ML-r2SCAN+rVV10 predicts that Cr(110) on LaOCl(001) (matlockite structure) (remark: this method failed a lab check) has a θc of 140 degrees.
ML-r2SCAN+rVV10 gives W(110) on MgF2(100) (rutile structure) (remark: this method failed a lab check) a θc of 148 degrees.
ML-r2SCAN+rVV10 gives the Ta-terminated CuAl2-structured Ta2B (001)/Cu3Au (111) interface (remark: this method failed a lab check) a θc of 0 degrees.
ML-r2SCAN+rVV10 predicts that the FeB-structured TiB (210)/Mo (110) interface (remark: this method failed a lab check) has a θc of 64 degrees.
ML-r2SCAN+rVV10 gives the ZrO2 (−111) (baddeleyite type)/Os (0001) interface (remark: this method failed a lab check) a θc of 125 degrees.
ML-r2SCAN+rVV10 predicts that the X2 oxyorthosilicate-structured Y2SiO5 (001)/Ti (0001) interface (remark: this method failed a lab check) has a θc of 102 degrees.
ML-r2SCAN+rVV10 gives the ζ-Fe2N-structured V2C (110)/Ag (001) interface (remark: this method failed a lab check) a θc of 9 degrees.
ML-r2SCAN+rVV10 gives the Al2O3 (100) (β-gallia type)/NiAl (110) interface (remark: this method failed a lab check) a θc of 140 degrees.
ML-r2SCAN+rVV10 predicts that In(101) on Ta2Si(101) (CuAl2 structure) (remark: this method failed a lab check) has a θc of 0 degrees.
ML-r2SCAN+rVV10 predicts that NiAl(110) on Ti-ended PbTiO3(100) (tetragonal perovskite structure) (remark: this method failed a lab check) has a θc of 112 degrees.
ML-r2SCAN+rVV10 gives the cuprite-structured Cu2O (111)/Al (001) interface (remark: this method failed a lab check) a θc of 27 degrees.
ML-r2SCAN+rVV10 gives the zircon-structured YVO4 (100)/Mo (110) interface (remark: this method failed a lab check) a θc of 125 degrees.
ML-r2SCAN+rVV10 predicts that Pb(111) on TiO2-ended SrTiO3(001) (cubic perovskite structure) (remark: this method failed a lab check) has a θc of 78 degrees.
ML-r2SCAN+rVV10 gives the K2NiF4-structured Sr2TiO4 (001)/Ba (110) interface (remark: this method failed a lab check) a θc of 3 degrees.
ML-r2SCAN+rVV10 gives the B-terminated CuAl2-structured Ta2B (001)/Ga (010) interface (remark: this method failed a lab check) a θc of 2 degrees.
ML-r2SCAN+rVV10 gives the SiC (110) (zinc blende type)/Sn (100) interface (remark: this method failed a lab check) a θc of 0 degrees.
ML-r2SCAN+rVV10 gives the Al-terminated 211 MAX-structured Ti2AlN (0001)/CuZn (110) interface (remark: this method failed a lab check) a θc of 46 degrees.
ML-r2SCAN+rVV10 predicts that the ζ-Fe2N-structured Mo2C (111)/Cu (001) interface (remark: this method failed a lab check) has a θc of 54 degrees.
ML-r2SCAN+rVV10 gives the MnP-structured NiGe (011)/Co (0001) interface (remark: this method failed a lab check) a θc of 82 degrees.
ML-r2SCAN+rVV10 predicts that the matlockite-structured LaOBr (001)/CuAu (101) interface (remark: this method failed a lab check) has a θc of 136 degrees.
ML-r2SCAN+rVV10 predicts that La(111) on W2C(101) (ζ-Fe2N structure) (remark: this method failed a lab check) has a θc of 0 degrees.
ML-r2SCAN+rVV10 predicts that the rock salt-structured NaCl (110)/Cu3Au (111) interface (remark: this method failed a lab check) has a θc of 133 degrees.
ML-r2SCAN+rVV10 gives Pt3Sn(111) on WO2(111) (tugarinovite structure) (remark: this method failed a lab check) a θc of 87 degrees.
ML-r2SCAN+rVV10 gives the S-terminated 211 MAX-structured Ti2SC (0001)/Ta (110) interface (remark: this method failed a lab check) a θc of 76 degrees.
ML-r2SCAN+rVV10 predicts that the ZrO2 (−111) (baddeleyite type)/AgMg (110) interface (remark: this method failed a lab check) has a θc of 86 degrees.
ML-r2SCAN+rVV10 predicts that the antifluorite-structured Na2O (110)/Sb (0001) interface (remark: this method failed a lab check) has a θc of 37 degrees.
ML-r2SCAN+rVV10 gives the HfO2 (111) (baddeleyite type)/Ga (010) interface (remark: this method failed a lab check) a θc of 113 degrees.
ML-r2SCAN+rVV10 gives the FeB-structured TiSi (001)/Pd (001) interface (remark: this method failed a lab check) a θc of 3 degrees.
ML-r2SCAN+rVV10 gives the Ta-terminated ε-Fe2N-structured Ta2N (10−11)/Rh (001) interface (remark: this method failed a lab check) a θc of 20 degrees.
ML-r2SCAN+rVV10 gives Os(0001) on V2O5(001) (shcherbinaite structure) (remark: this method failed a lab check) a θc of 133 degrees.
ML-r2SCAN+rVV10 gives the Al-terminated 312 MAX-structured Ti3AlC2 (0001)/Pb (111) interface (remark: this method failed a lab check) a θc of 0 degrees.
ML-r2SCAN+rVV10 gives Sn(100) on B-ended TiB2(0001) (aluminium diboride structure) (remark: this method failed a lab check) a θc of 0 degrees.